Neural-network predictions for known or invented materials.

With ML-r2SCAN meta-GGA, we obtain for Ca4AsNS (space group I4mm, no. 107) (T = 300 K) a k_L (no isotope scattering) of 2.19 W/mK.
With ML-r2SCAN meta-GGA, we obtain for Ag2Nb4O11 (space group R-3c, no. 167) a κ_L (avg., isotopically pure, 300 K, r2SCAN-BTE) of 1.39 W/mK.
With ML-r2SCAN meta-GGA, we obtain for Mg2In3CrS8 (space group R-3m, no. 166) (temperature: 300) a κ_L (avg., isotopically pure, 300 K, r2SCAN-BTE) of 7.4 W/mK.
With ML-r2SCAN+U, we obtain for elpasolite Rb2NaCrF6 (T = 300 K) a k_L (no isotope scattering) of 2.24 W/mK.
Calculations on LaNdZr2O7 (space group Imma, no. 74) (temperature: 300) with ML-r2SCAN meta-GGA yield a κ_L (avg., isotopically pure, 300 K, r2SCAN-BTE) of 1.59 W/mK.
With ML-r2SCAN meta-GGA, we obtain for SrRh2Se4 (space group Pbcm) (temperature: 300) a κ_L (avg., isotopically pure, 300 K, r2SCAN-BTE) of 3.6 W/mK.
With ML-r2SCAN meta-GGA, we obtain for Ag2GaBS4 (space group I-4) (at 300 K) a k_L (no isotope scattering) of 0.94 W/mK.
Calculations on Na2Y2B2MoO10 (space group P21/c) (at 300 K) with ML-r2SCAN meta-GGA yield a k_L (no isotope scattering) of 1.95 W/mK.
Calculations on Mn3Cr3O8 (space group C2/m) (temperature: 300) with ML-r2SCAN+rVV10 yield a κ_L (avg., isotopically pure, 300 K, r2SCAN-BTE) of 24.9 W/mK.
Calculations on C13H13Cl2NO (space group P21, no. 4) (T = 300 K) with ML-r2SCAN+rVV10 yield a k_L (no isotope scattering) of 1.35 W/mK.
With ML-r2SCAN+rVV10, we obtain for Ra8CuAs2AuS6 (space group P1, no. 1) a κ_L (avg., isotopically pure, 300 K, r2SCAN-BTE) of 1.21 W/mK.
Calculations on Ba6Sn3Sb4P2 (space group Cm, no. 8) (T = 300 K) with ML-r2SCAN+rVV10 yield a k_L (no isotope scattering) of 0.96 W/mK.